OsMo7Se16 in Cm, monoclinic, N dopant on a Se site
functional: ML-r2SCAN with HSE06 band edges
remark: further charges may be stable
ε(0/-) − Ev: 0.3 eV

germanium dioxide (GeO2) in P-3m1, trigonal, Al dopant on a Ge site
functional: ML-DFT-HSE06
remark: further charges may be stable
ε(0/-) − Ev: 1.1 eV

CaMg3SiN4 in I4_1/a, tetragonal, Sc dopant on a Mg site
functional: ML-r2SCAN with HSE06 band edges
remark: further charges may be stable
ε(0/-) − Ev: 3.7 eV

TiPtGe in F-43m, cubic, Ga dopant on a Ge site
functional: ML-r2SCAN with HSE06 band edges
remark: further charges may be stable
ε(0/-) − Ev: 0.0 eV

Mg2Hg3TeS4 in I-4m2, Fe on Mg's site
functional: ML-r2SCAN+rVV10 with HSE06 band edges
remark: further charges may be stable
ε(0/-) − Ev: 1.2 eV

Cd7ZnTe8 in F-43m, cubic, Br dopant on a Te site
functional: ML-r2SCAN+rVV10 with HSE06 band edges
remark: further charges may be stable
ε(0/-) − Ev: 1.7 eV

Zr3SiO8 in I-42m, tetragonal, Cr dopant on a Zr site
functional: ML-DD-RSH-CAM
remark: further charges may be stable
ε(0/-) − Ev: 2.2 eV

SrMgO2 in Cmcm, orthorhombic, O vacancy
functional: ML-DFT-HSE06
remark: further charges may be stable
ε(0/-) − Ev: 5.3 eV

Zr4Se9S3 in Cc, monoclinic, Pt dopant on a S site
functional: ML-r2SCAN+rVV10 with HSE06 band edges
remark: further charges may be stable
ε(0/-) − Ev: 0.9 eV

BiInSe3 in R3m, Mg on In's site
functional: ML-r2SCAN+rVV10 with HSE06 band edges
remark: further charges may be stable
ε(0/-) − Ev: 0.0 eV

Mg2Ge3O8 in C2/m, N on O's site
functional: ML-r2SCAN with HSE06 band edges
remark: further charges may be stable
ε(0/-) − Ev: 2.5 eV

SrAl2Sb2O7 in R32, Cl on O's site
functional: ML-DFT-HSE06
remark: further charges may be stable
ε(0/-) − Ev: 3.6 eV

Cs2S2O3·H2O in C2/m, monoclinic, native H interstitial
functional: ML-r2SCAN with HSE06 band edges
remark: further charges may be stable
ε(0/-) − Ev: 3.0 eV

Ga10As3P3Se6 in Pmm2, orthorhombic, As-on-Se antisite defect
functional: ML-DD-RSH-CAM
remark: further charges may be stable
ε(0/-) − Ev: 0.5 eV

InGa7As8 in F-43m, cubic, Fe dopant on a Ga site
functional: ML-r2SCAN with HSE06 band edges
remark: further charges may be stable
ε(0/-) − Ev: 0.5 eV

calcium cyanamide (CaCN2) in R-3m, rhombohedral, Li dopant on a Ca site
functional: ML-r2SCAN with HSE06 band edges
remark: further charges may be stable
ε(0/-) − Ev: 0.9 eV

Ba2Sr7Dy14S31 in P321, trigonal, S vacancy
functional: ML-r2SCAN with HSE06 band edges
remark: further charges may be stable; 4f levels left out
ε(0/-) − Ev: 2.4 eV

Cu2CdSiSeS3 in Cm, monoclinic, Ir dopant on a Si site
functional: ML-r2SCAN with HSE06 band edges
remark: further charges may be stable
ε(0/-) − Ev: 1.4 eV

Y7ThIn16Se32 in P-1, triclinic, Y-on-Se antisite defect
functional: ML-DD-RSH-CAM
remark: further charges may be stable
ε(0/-) − Ev: 1.0 eV

ZnIn2SnAs4 in I-42m, Al on Sn's site
functional: ML-DFT-HSE06
remark: further charges may be stable
ε(0/-) − Ev: 0.0 eV

Sc3Ga5O12 in Ia-3d, cubic, W dopant on a Sc site
functional: ML-DFT-HSE06
remark: further charges may be stable
ε(0/-) − Ev: 5.1 eV

ScWN3 in P2_1/m, monoclinic, Pt dopant on a N site
functional: ML-DFT-HSE06
remark: further charges may be stable
ε(0/-) − Ev: 1.9 eV

Sr3HfF10 in Cmcm, orthorhombic, native F interstitial
functional: ML-r2SCAN with HSE06 band edges
remark: further charges may be stable
ε(0/-) − Ev: 2.2 eV

BaGa(CO3)F2 in P63/m, O on F's site
functional: ML-r2SCAN with HSE06 band edges
remark: further charges may be stable
ε(0/-) − Ev: 2.5 eV